## Ta<sub>2</sub>C/Si(111)
ML-r²SCAN with HSE06 band edges results
remark: this method failed a lab check
n-type barrier height: 0.39 eV

## ZrPd<sub>3</sub>/ZnS(001)
ML-r²SCAN with HSE06 band edges results
remark: this method failed a lab check
n-type barrier height: 1.10 eV